Machine-learning estimates, not calculations

Task: estimate the surrogate r2SCAN+rVV10 result for I-42d ZnSiAs2(110) deposited on R-3m RbLaO2(10-14).
Answer: work of separation 0.43 J/m²

Task: estimate the surrogate r2SCAN+rVV10 result for R-3c Ni3C(10-14) deposited on Ibam Ba2ZnAs2(010) (remark: this method failed a lab check: work of separation).
Answer: work of separation 1.78 J/m²

Q: What does surrogate r2SCAN+rVV10 give for I4/mcm TiSb2(112) deposited on Fm-3m Rh2P(110)?
A: The work of separation is 2.57 J/m².

Task: estimate the surrogate r2SCAN+rVV10 result for I-42m Cu2HgSiTe4(001) deposited on Fm-3m CaTe(100).
Answer: work of separation 0.61 J/m²